Estimates for ideal, clean interfaces

Within estimated r2SCAN+rVV10, the pentavanadium trisilicide (101) (I4/mcm)/HoTl (111) (Pm-3m) interface is found to have a W<sub>sep</sub> of 2.95 J/m2.
Within estimated r2SCAN+rVV10, the lithium (110) (Im-3m)/Cu<sub>2</sub>CdSiSe<sub>4</sub> (010) (Pmn2<sub>1</sub>) interface (remark: this method failed a lab check: work of separation) is found to have a W<sub>sep</sub> of 0.92 J/m2.
the thallium indium disulfide (0001) (P6<sub>3</sub>/mmc)/thorium(IV) nitride (0001) (R-3m) interface was studied in estimated r2SCAN+rVV10, where its W<sub>sep</sub> equals 0.37 J/m2.
the magnesium oxide (100) (Fm-3m)/NaScO<sub>2</sub> (10-14) (R-3m) interface was studied in estimated r2SCAN+rVV10, where its W<sub>sep</sub> equals 0.59 J/m2.
Within estimated r2SCAN+rVV10, the Pt<sub>2</sub>Ge (10-10) (P-62m)/Rb<sub>2</sub>PtS<sub>2</sub> (001) (Immm) interface (remark: this method failed a lab check: work of separation) is found to have a W<sub>sep</sub> of 0.59 J/m2.
Within estimated r2SCAN+rVV10, P21/m Nb2Se3(10-1) on Im-3m Li(100) is found to have a W<sub>sep</sub> of 1.6 J/m2.
F-43m ZnSe(110) on P21/c La2Si2O7(011) was studied in estimated r2SCAN+rVV10, where its W<sub>sep</sub> equals 0.56 J/m2.
Within estimated r2SCAN+rVV10, Cmc21 Al4CO4(010) on C2/m Ga2O3(100) is found to have a W<sub>sep</sub> of 0.92 J/m2.